Rough figures, taken from calculations and perturbed at random.

Property: (2−/3−) level relative to the valence band maximum; system: the vacancy–H complex (V$_{Sn}$–H$_{i}$) in rutile tin dioxide (remark: v_Sn–H_i can rearrange into a lower defect); approximate HSE06 value: 2.08 eV.
The (0/3−) level relative to the valence band maximum obtained with approximate PBE0 for the Mg–vacancy complex (Mg$_{Zn}$–V$_{Ga}$) in InGaZnO$_{4}$ (IGZO) (P2/m, modeled as an ordered alloy) (remark: the host may rearrange around Mg_Zn–v_Ga(0)) is about 2.32 eV.
Approximate HSE06 predicts the (+/0) level relative to the valence band maximum for Al on Si's site next to La on Hf's site in HfSiO4 (I41/amd) (remark: Al_Si–La_Hf can rearrange into a lower defect) to be about 0.51 eV.
The (0/−) level relative to the valence band maximum for the Al–Si complex (Al$_{Si}$–Si$_{Hf}$) in hafnon (hafnium silicate) (remark: Al_Si–Si_Hf can rearrange into a lower defect), according to approximate r2SCAN, is about 0.50 eV.
The approximate HSE06 value of the (−/2−) level relative to the valence band maximum for the Sc–vacancy complex (Sc$_{Al}$–V$_{N}$) in wurtzite aluminum nitride (P6$_{3}$mc) is about 5.40 eV.
Turning to La on Ca's site next to a vacancy of F in CaF2 (Fm-3m), the approximate PBE0 (+/0) level relative to the valence band maximum amounts to 7.72 eV.
Next is N on S's site next to W on Mo's site in 2H-MoS2 (P63/mmc), where approximate HSE06 puts the (0/−) level relative to the valence band maximum at 0.17 eV.
Approximate r2SCAN | the P–vacancy complex (P$_{In}$–V$_{In}$) in ZB indium phosphide (remark: P_In–v_In can rearrange into a lower defect) | (0/−) level relative to the valence band maximum | 0.3 eV
Modelling the C–Cl complex (C$_{O}$–Cl$_{O}$) in corundum (alumina) (remark: C_O–Cl_O(+5) may not be converged; C_O–Cl_O(+4) may not be converged; the host may rearrange around C_O–Cl_O(+4); the host may rearrange around C_O–Cl_O(+5)) with approximate HSE06, one finds that the (5+/4+) level relative to the valence band maximum is about 1.23 eV.
Evaluating the (3+/+) level relative to the valence band maximum for F on O's site next to a vacancy of O in β-Ga2O3 (C2/m) with approximate HSE06 gives about 2.09 eV.
The short answer is that the approximate HSE06 (−/2−) level relative to the valence band maximum for B on N's site next to B on N's site in h-BN (P63/mmc) is 5.3 eV.
